According to ML-r²SCAN+U shifted to the HSE06 gap, Cr(Te2O5)(HTeO3) [P21/c] has an Abbe number Vd of 27.7.

At the ML-r²SCAN shifted to the HSE06 gap level, Ca2La2O5 [P21/c] shows an Abbe number Vd of 37.5.

At the ML-r²SCAN+rVV10 shifted to the HSE06 gap level, C2H7ClN4S [P2_1/c] shows an Abbe number Vd of 25.5.

According to ML-r²SCAN shifted to the HSE06 gap, Na3HoGe2O7 [P6_3/mcm] has an Abbe number Vd of 47.3.

At the ML-r²SCAN shifted to the HSE06 gap level, MgB3O4(OH)3 [C2/m] shows an Abbe number Vd of 94.

According to ML-r²SCAN shifted to the HSE06 gap, Cs2HfO2Se [Cmcm] has an Abbe number Vd of 23.7.

At the ML-r²SCAN shifted to the HSE06 gap level, Sr3Hf6Cr4Cd3O24 [R-3m] shows an Abbe number Vd of 35.5.

At the ML-r²SCAN shifted to the HSE06 gap level, Sr5Nb3O12F [P6_3/m] shows an Abbe number Vd of 41.8.